## film of TiCu2Al on In2AsP(001)
ML-r2SCAN with HSE06 band edges results
remark: this method failed a lab check
n-SBH: -0.17 eV

## film of V5Si3 on 4H-SiC(000-1)
ML-r2SCAN with HSE06 band edges results
remark: this method failed a lab check
n-SBH: 1.50 eV

## film of Nb4N5 on ZnO(000-1)
ML-r2SCAN with HSE06 band edges results
remark: this method failed a lab check
n-SBH: 0.17 eV

## film of YRh2 on CdZnTe2(001)
ML-r2SCAN with HSE06 band edges results
remark: this method failed a lab check
n-SBH: 0.43 eV

## film of Ir2Si on ZnO(10-10)
ML-r2SCAN with HSE06 band edges results
remark: this method failed a lab check
n-SBH: -0.12 eV

## film of ScRh3 on AlAs(001)
ML-r2SCAN with HSE06 band edges results
remark: this method failed a lab check
n-SBH: 0.72 eV

## Ti3AlC2 on CdZnTe2(110)
ML-r2SCAN with HSE06 band edges results
remark: this method failed a lab check
n-SBH: 0.40 eV

## film of RuSb on Ga2AsSb(110)
ML-r2SCAN with HSE06 band edges results
remark: this method failed a lab check
n-SBH: 0.20 eV

## film of Ru2P on Ga2AsSb(110)
ML-r2SCAN with HSE06 band edges results
remark: this method failed a lab check
n-SBH: 0.07 eV

## film of Sc5Si3 on Si(100), with Y segregation
ML-r2SCAN with HSE06 band edges results
remark: this method failed a lab check
n-SBH: 0.14 eV

## film of Mn3Si on Si(110), with Al segregation
ML-r2SCAN with HSE06 band edges results
remark: this method failed a lab check
n-SBH: 0.42 eV

## NbCrN on CdZnTe2(001)
ML-r2SCAN with HSE06 band edges results
remark: this method failed a lab check
n-SBH: 0.61 eV